Estimated by a model fitted to DFT

1. argutite (GeO₂), C incorporated on the Ge sublattice paired with In incorporated on the Ge sublattice: ML-predicted HSE binding energy (positive if they attract) (C_Ge(0) + In_Ge(-1) → C_Ge–In_Ge(-1)) 0.47 eV
2. 4H-SiC, Co incorporated on the C sublattice paired with S incorporated on the C sublattice: surrogate HSE binding energy (positive if they attract) (Fermi level at the valence band's top) -1.53 eV
3. GaN, O incorporated on the N sublattice paired with Cu at an interstitial site: estimated HSE (remark: shallow levels aren't counted) transition level above valence band (+2/0) 2.37 eV
4. monoclinic HfO₂, O-vacancy-assisted migration of O-site Se, charge state +2: estimated r²SCAN migration barrier 2.75 eV
5. θ-Al2O3 in C2/m, interstitial H next to interstitial Ni: estimated HSE binding energy (positive if they attract) (Fermi level at mid-gap) 0.1 eV
6. ZnTe, Sb incorporated on the Zn sublattice paired with Si incorporated on the Zn sublattice: ML-predicted HSE (remark: shallow levels aren't counted) transition level below conduction band (+2/+1) 1.44 eV
7. diamond cubic Si in Fd-3m, As on Si's site next to interstitial Cu: ML-estimated HSE (remark: shallow levels aren't counted) transition level above valence band (+1/0) 0.76 eV
8. m-ZrO₂, Nb incorporated on the Zr sublattice paired with P incorporated on the Zr sublattice: surrogate HSE (remark: shallow levels aren't counted) transition level above valence band (-2/-4) 5.01 eV